ML-r²SCAN+rVV10 gives monoclinic BiY4Te2Se (#10) a bulk modulus divided by modulus of rigidity of 1.9. ML-r2SCAN predicts that tetragonal In5IrRh (#123) has a bulk modulus divided by modulus of rigidity of 2.6.